Compound  Space group  Functional  Result
orthorhombic ordered K0.8Rb1.2Te0.5Se0.5  Immm  ML-r2SCAN+rVV10  G-modulus 9 GPa
monoclinic C8H8ClNO2  P21  ML-r2SCANh  static dielectric constant ε_0 3.9